Surrogate-model predictions for possibly hypothetical materials (not simulated directly)

Ba₂SeO₅ (Cmc2₁) was studied in ML-DD-RSH-CAM with spin-orbit coupling, where its estimated Eg equals 6.32 eV. Cr₂NiO₇ (R-3) was studied in ML-HSE06, where its estimated Eg equals 3.31 eV. Within ML-HSE06, Ca₂BN₂H (I4/mmm) is found to have an estimated Eg of 3.28 eV. Within ML-HSE06, CeAs6N12H4 (Fmm2) is found to have an estimated Eg of 1.40 eV. Within ML-HSE06, Bi₉O₂₆Te₄H (Cm) is found to have an estimated Eg of 3.28 eV. Within ML-HSE06, NiCdRb₅KN₂O₁₀ (P-1) is found to have an estimated Eg of 3.47 eV. Within ML-HSE06, Zr₃GaSc₃O₁₂ (R3) is found to have an estimated Eg of 5.74 eV. Cd2Hf3O8 (C2/m) was studied in ML-HSE06, where its estimated Eg equals 4.67 eV. Within ML-HSE06, Cs4SrAg3BiSb2 (R-3m) is found to have an estimated Eg of 1.47 eV. Within ML-HSE06, PdBi₃Ag₃Na₆F₂₀ (I4cm) is found to have an estimated Eg of 3.05 eV. Pd₂Ga₂₇Cd₃Mg₄Ba₆ (I4/mmm) was studied in ML-HSE06, where its estimated Eg equals 0.00 eV. Sr2Ac2CuMnO8 (P4/mmm) was studied in ML-HSE06, where its estimated Eg equals 0.04 eV. Within ML-HSE06, MnZnSi₂Sb₄ (Pmn2₁) is found to have an estimated Eg of 0.89 eV. RbInNpCl6 (P-31c) was studied in ML-HSE06, where its estimated Eg equals 2.41 eV. Within ML-HSE06, ZnBe4O5 (Imm2) is found to have an estimated Eg of 5.97 eV. Pr4Pd2HfTe8 (I-4) was studied in ML-HSE06 (remark: 4f levels left out), where its estimated Eg equals 1.17 eV.